1L SnSe<sub>2</sub> in contact with Td-WTe<sub>2</sub> by ML-r2SCAN+rVV10 -> W<sub>ad</sub> (unrelaxed) 0.3 J/m^2
Nb3SN3O2 (space group P21) by ML-r²SCAN -> κ<sub>L</sub> (avg., isotopically pure, 300 K, r2SCAN-BTE) 11 W/m·K
C12H20CoN2O12 (space group P-1) by ML-r2SCAN+U+rVV10 -> valence-band hole effective mass 16 m_0
Mn<sub>9</sub>Al<sub>6</sub>Cr<sub>2</sub>Si<sub>3</sub>B<sub>16</sub> (space group P4mm) by ML-r²SCAN -> plasma energy ħω_p 2.0 eV
In4UTe3 (space group I4/mmm), neutral vacancy on the In sublattice (V_In), In-rich by ML-r2SCAN+rVV10 -> E<sub>f</sub> 0.2 eV
film of Mg<sub>0.8</sub>Si<sub>0.2</sub>O<sub>1.2</sub> on GaN by ML-r2SCAN with hybrid band edges (remark: a learned potential made the glass; this method failed a lab check) -> CBO (Mg<sub>0.8</sub>Si<sub>0.2</sub>O<sub>1.2</sub> relative to GaN) 1.8 eV
Pt(001)–MgSiN<sub>2</sub>(100) (β-NaFeO2 structure) interface by ML-r2SCAN+rVV10 with HSE06 band edges -> Schottky barrier Φ<sub>n</sub> 3.7 eV
AgB<sub>5</sub>C (space group C2/m) by ML-r²SCAN -> E<sub>form</sub> 0.0 eV/atom